Ti2Pd3 on InGaP2(001) by ML-r²SCAN => areal energy density of the interface 0.0 J/m^2
Pd3P/ZnSe (001) metal-semiconductor junction by ML-r²SCAN => areal energy density of the interface 0.9 J/m^2
HfOs/AlAs (110) metal-semiconductor junction by ML-r²SCAN => areal energy density of the interface 1.2 J/m^2
NbO/c-BN (001) metal-semiconductor junction by ML-r²SCAN => areal energy density of the interface 0.2 J/m^2
VP4/Si (110) metal-semiconductor junction by ML-r²SCAN => areal energy density of the interface 1.0 J/m^2
AuPb2/6H-SiC (000-1) metal-semiconductor junction by ML-r²SCAN => areal energy density of the interface 1.7 J/m^2
Pt7Cu/BeTe (001) metal-semiconductor junction by ML-r²SCAN => areal energy density of the interface 0.0 J/m^2
ScGa3/InAlAs2 (001) metal-semiconductor junction by ML-r²SCAN => areal energy density of the interface 0.2 J/m^2
Y2In/GaP (100) metal-semiconductor junction by ML-r²SCAN => areal energy density of the interface -1.5 J/m^2
Er on InP(001) by ML-r²SCAN => areal energy density of the interface -3.5 J/m^2
HfSi/InP (110) metal-semiconductor junction by ML-r²SCAN => areal energy density of the interface 0.7 J/m^2
NbN/Si (111) metal-semiconductor junction, with Sn segregation by ML-r²SCAN => areal energy density of the interface 0.6 J/m^2
Cr3Ge/AlAs (001) metal-semiconductor junction by ML-r²SCAN => areal energy density of the interface 1.9 J/m^2
MgAu/O-terminated diamond (110) metal-semiconductor junction by ML-r²SCAN => areal energy density of the interface -0.3 J/m^2
V3Pt on AlSb(110) by ML-r²SCAN => areal energy density of the interface 0.9 J/m^2
ScB2/GaAs (100) metal-semiconductor junction by ML-r²SCAN => areal energy density of the interface 0.9 J/m^2
ZrRh3/AlGaAs2 (001) metal-semiconductor junction by ML-r²SCAN => areal energy density of the interface 0.2 J/m^2
Rh/diamond (100) metal-semiconductor junction by ML-r²SCAN => areal energy density of the interface 3.7 J/m^2
PdCu/SiGe (100) metal-semiconductor junction by ML-r²SCAN => areal energy density of the interface -0.9 J/m^2
Mg2Au/Ge (111) metal-semiconductor junction by ML-r²SCAN => areal energy density of the interface 0.6 J/m^2
V5Si3/ZnO (0001) metal-semiconductor junction by ML-r²SCAN => areal energy density of the interface 0.3 J/m^2
Er/AlP (001) metal-semiconductor junction by ML-r²SCAN => areal energy density of the interface -1.8 J/m^2
ErAs/In2AsP (001) metal-semiconductor junction by ML-r²SCAN => areal energy density of the interface 0.6 J/m^2
TaCr2/GaN (10-10) metal-semiconductor junction by ML-r²SCAN => areal energy density of the interface 1.6 J/m^2
NbH2/AlGaN2 (000-1) metal-semiconductor junction by ML-r²SCAN => areal energy density of the interface -0.2 J/m^2
Ca5Ge3/InAlAs2 (110) metal-semiconductor junction by ML-r²SCAN => areal energy density of the interface -0.5 J/m^2
Zr5Si3/3C-SiC (110) metal-semiconductor junction by ML-r²SCAN => areal energy density of the interface 2.1 J/m^2
Zr2Si/BeTe (110) metal-semiconductor junction by ML-r²SCAN => areal energy density of the interface 0.7 J/m^2
La4Rh3/BAs (001) metal-semiconductor junction by ML-r²SCAN => areal energy density of the interface -0.8 J/m^2
NbS/GaN (000-1) metal-semiconductor junction by ML-r²SCAN => areal energy density of the interface 0.9 J/m^2
Zr6FeAl2 on Ge(001) by ML-r²SCAN => areal energy density of the interface -0.5 J/m^2
YC2 on O-terminated diamond(111) by ML-r²SCAN => areal energy density of the interface -5.2 J/m^2